Machine-learning estimates, not calculations

{"formula": "C2/c Pd5B2(100) on P63/mmc WS2(0001)", "xc": "estimated r2SCAN+rVV10", "remark": "this method failed a lab check: work of separation", "work of separation [J/m²]": 1.1}
{"formula": "Pm-3m Ti3InN(100) on Pm-3m KZnF3(110)", "xc": "estimated r2SCAN+rVV10", "remark": "this method failed a lab check: work of separation", "work of separation [J/m²]": 1.4}
{"formula": "L12 Ni3Si(100)/orthorhombic K2PtS2(011) interface", "xc": "estimated r2SCAN+rVV10", "remark": "this method failed a lab check: work of separation", "work of separation [J/m²]": 1.4}
{"formula": "rhombohedral Ti5Al2C3(0001)/hexagonal MoP(10-10) interface", "xc": "estimated r2SCAN+rVV10", "work of separation [J/m²]": 4.5}